Cu3Hg2As4P11 in I-42m by ML-r²SCAN -> estimated bandgap energy 0.7 eV
orthorhombic NpIn2Cl3F in Cmmm, orthorhombic by ML-r2SCAN+U+rVV10 -> estimated bandgap energy 0.8 eV
rhombohedral In2Zn9Y in R-3m, rhombohedral by ML-r²SCAN -> estimated bandgap energy 0.0 eV
cubic Be3MgSe4 in P-43m, cubic by ML-r²SCAN -> estimated bandgap energy 3.3 eV
tetragonal Pt4Fe3In12Al4Sc in I4/mmm, tetragonal by ML-r²SCAN -> estimated bandgap energy 0.0 eV
tetragonal YCsTe in P4/nmm, tetragonal by ML-r2SCAN+rVV10 -> estimated bandgap energy 0.0 eV
monoclinic Ag2Sr3Si4 in C2/m, monoclinic by ML-r²SCAN -> estimated bandgap energy 0.0 eV
cubic GaPt3 in Pm-3m, cubic by ML-r²SCAN -> estimated bandgap energy 0.0 eV
orthorhombic Ti2ZrC3 in Immm, orthorhombic by ML-r²SCAN -> estimated bandgap energy 0.0 eV
tetragonal CoRu2Re3B9 in P4mm, tetragonal by ML-r²SCAN -> estimated bandgap energy 0.0 eV
orthorhombic PtSc2Si6 in Cmmm, orthorhombic by ML-r²SCAN -> estimated bandgap energy 0.0 eV
trigonal CuIrLi2H6 in P-3m1, trigonal by ML-r²SCAN -> estimated bandgap energy 1.3 eV
RbHgBiTe3 in Cmcm by ML-r2SCAN+rVV10 -> estimated bandgap energy 0.6 eV
rhombohedral Bi2Ag3Tl3 in R-3m, rhombohedral by ML-r²SCAN -> estimated bandgap energy 0.0 eV
monoclinic V4Sc2MnCu2O16 in C2/m, monoclinic by ML-r2SCAN+U -> estimated bandgap energy 0.7 eV
tetragonal Sn4MgIn3Ba2 in P-4m2, tetragonal by ML-r²SCAN -> estimated bandgap energy 0.0 eV